Formula & Symmetry & Theory & Remark & Result \\
\hline
LiTi2Al2Cd3Cu3 & R-3m & ML-r2SCAN & - & interband ε2 (0.5 eV) 45.3 \\
Os(0001) on ZnF2(100) (rutile structure) & - & ML-r²SCAN+rVV10 & this method failed a lab check & contact angle 139 degrees \\
VF5 & P21 & ML-r²SCAN+U+rVV10 shifted to the HSE06 gap & - & refractive index at long wavelengths 1.72 \\
NdBi2Se4I & P4/mmm & ML-r2SCAN & - & mean longitudinal polar phonon 17.3 meV \\